Estimates for ideal, clean interfaces

{"formula": "Mg(0001) (P6₃/mmc)/GdScO₃(110) (Pnma) interface", "xc": "surrogate r2SCAN+rVV10", "remark": "this method failed a lab check: work of separation", "work of separation [J/m²]": 1.1}
{"formula": "V₃B₄(001) (Immm)/LaSeF(10-14) (P6₃/mmc) interface", "xc": "surrogate r2SCAN+rVV10", "remark": "this method failed a lab check: work of separation", "work of separation [J/m²]": 1.6}
{"formula": "V₃Si(111) (Pm-3n)/Cr₃Si(111) (Pm-3n) interface", "xc": "surrogate r2SCAN+rVV10", "work of separation [J/m²]": 6.1}
{"formula": "Hf₅Ge₃(10-10) (P6₃/mcm)/NbN(100) (Fm-3m) interface", "xc": "surrogate r2SCAN+rVV10", "work of separation [J/m²]": 3.4}
{"formula": "V(100) (Im-3m)/Mg(10-11) (P6₃/mmc) interface", "xc": "surrogate r2SCAN+rVV10", "work of separation [J/m²]": 2.6}
{"formula": "Pm-3n Nb3Pt(100) on Fm-3m LaS(100)", "xc": "surrogate r2SCAN+rVV10", "work of separation [J/m²]": 2.2}
{"formula": "MnAs(10-11) (P6₃/mmc)/InNbO₄(010) (P2/c) interface", "xc": "surrogate r2SCAN+rVV10", "remark": "this method failed a lab check: work of separation", "work of separation [J/m²]": 1}
{"formula": "Ti₃Al(10-10) (P6₃/mmc)/Rb₂S(111) (Fm-3m) interface", "xc": "surrogate r2SCAN+rVV10", "remark": "this method failed a lab check: work of separation", "work of separation [J/m²]": 1.1}